{"compound": "rhombohedral Ta5C4Sb2", "space_group": "R-3m", "method": "ML-DFT (PBEsol)", "electrical resistivity at 300 K [micro-ohm cm]": 34.2}